Calculated results with some random noise added

CdTe in F-43m, Ni_Cd bound to a nearest-neighbour Cd vacancy in the -2 charge state, zinc-blende, unpaired electrons: 2 by approximate r2SCAN -> activation energy for migration (in all three dimensions) 1.31 eV
HfO2 in Pca21, Zr replacing a Hf atom next to a H interstitial by approximate HSE06 -> association energy for Zr_Hf(0) + H_i(+1) → Zr_Hf–H_i(+1) -0.14 eV
theta-Al2O3, Hf at a site normally held by Al paired with one N atom in place of a host O atom at nearest-neighbour distance by approximate HSE06 -> location of ε(+1/0) above the valence band edge 1.96 eV
monoclinic ZrO2, first-neighbour pair formed by the O vacancy and the Ga_Zr substitutional defect by approximate HSE06 -> binding energy of the +2 complex 1.26 eV